Machine-learning estimates, not calculations

- diamond cubic Si, Pd substituting for Si paired with an extra, interstitial Co atom: ML-predicted HSE06 (remark: shallow levels aren't counted) thermodynamic charge transition level (0/-1) from the valence band 0.89 eV
- wurtzite BeO, nearest-neighbour configuration of a single Cd atom replacing Be and one Li atom in place of a host Be atom: surrogate HSE06 (remark: shallow levels aren't counted) thermodynamic charge transition level (-1/-3) from the valence band 8.98 eV
- rutile SnO2, interstitial Mo atom in the +4 charge state: ML-HSE06 diffusion barrier 1.45 eV
- 4H-SiC, complex of a Cl atom occupying a C site and F substituting for C: surrogate HSE06 binding energy for all-neutral constituents 1.91 eV
- wurtzite GaN in P63mc, Ca on Ga's site next to Sc on Ga's site: ML-HSE06 association energy for Ca_Ga(0) + Sc_Ga(0) → Ca_Ga–Sc_Ga(0) 0.03 eV
- Sc2O3 in Ia-3, S migration by the interstitial mechanism, bixbyite, charge -2: estimated r2SCAN energy barrier for diffusion (excluding formation) 1.87 eV
- monoclinic ZrO2, Nb at a Zr site paired with interstitial Li: ML-predicted HSE06 (remark: shallow levels aren't counted) +2/+1 level relative to the VBM 3.57 eV
- diamond (C), single Cl interstitial as a nearest neighbour of a single C vacancy: estimated HSE06 binding energy (positive if they attract) (Fermi level at mid-gap) 7.7 eV
- monoclinic HfO2 in P21/c, one N atom in an interstitial position next to Al occupying one Hf site: estimated HSE06 charge-conserving binding energy for Al_Hf(-1) + N_i(+1) → Al_Hf–N_i(0) 1.38 eV
- zinc-blende AlAs, complex of a single H interstitial and Sc occupying one Al site at nearest-neighbour separation: ML-estimated HSE06 binding energy (attraction positive) for Sc_Al(0) + H_i(-1) → Sc_Al–H_i(-1) 0.28 eV
- hexagonal BN, substitutional S on the N site paired with Cl at a site normally held by N at nearest-neighbour distance: ML-predicted HSE06 (remark: shallow levels aren't counted) ε(+2/+1) − E_V 2.66 eV
- 2H-WS2, Sn_W-Ta_W complex: surrogate HSE06 (remark: shallow levels aren't counted) transition level above valence band (-1/-2) 0.69 eV
- anatase TiO2 in I41/amd, interstitial C immediately neighbouring an extra C atom between lattice sites: ML-predicted HSE06 (remark: shallow levels aren't counted) ε(+2/0) measured down from the conduction band edge 0.44 eV
- zinc-blende ZnS, C substituting for Zn as a nearest neighbour of an extra K atom between lattice sites: ML-estimated HSE06 (remark: shallow levels aren't counted) thermodynamic charge transition level (+3/+1) from the valence band 1.06 eV
- ZnTe, Hf(i) with charge 0, zinc-blende: surrogate r2SCAN migration energy 1.14 eV
- CaF2 in Fm-3m, C on F's site next to Y on Ca's site: surrogate HSE06 binding energy evaluated at the conduction band's bottom 0.69 eV